Machine-learning estimates, not calculations

InGaZnO4 (P2/m), nearest-neighbor pair of Zr on the Zn site and W in place of one Ga atom, an ordered alloy; ML-estimated HSE06; fixed-charge binding energy for W_Ga(+1) + Zr_Zn(+2) → W_Ga–Zr_Zn(+3): -0.44 eV
h-BN, iodine substituting for nitrogen paired with silicon substituting for nitrogen; surrogate HSE06; binding energy of the neutral pair: 2.36 eV
zircon-type HfSiO4, complex of Zr at a site normally held by Hf and a single Ga atom replacing Hf at nearest-neighbour separation; ML-HSE06; binding energy with pair and constituents neutral: 0.03 eV
zinc-blende GaP (F-43m), Cd_Ga-Y_Ga pair; ML-estimated HSE06; binding energy associated with Cd_Ga(-1) + Y_Ga(0) + h⁺ → Cd_Ga–Y_Ga(0): 0.11 eV